Task: estimate the ML-r²SCAN result for Mg24FeIr6Ru2Rh3 (P-4m2).
Answer: plasma frequency ω_p 2.8 eV

Task: estimate the ML-r²SCAN+rVV10 result for amorphous Mg26Ga7S53Sb14 (remark: a learned potential made the glass).
Answer: Young's modulus 42 GPa

Q: What does ML-r²SCAN give for the interface between RuSb and diamond(001)?
A: The interfacial energy σ is 4.2 J m⁻².

Q: What does ML-r²SCAN give for TiCoB4 (P6/mmm)?
A: The estimated bandgap is 0.0 eV.